Predictions of a model fitted to DFT for real and hypothetical materials (not first-principles results).

monoclinic MgBe2S3 [Cc], Ho_Mg center; ML-HSE (remark: further charges may be stable; 4f levels left out); ε(0/-1) − Ev: 3.93 eV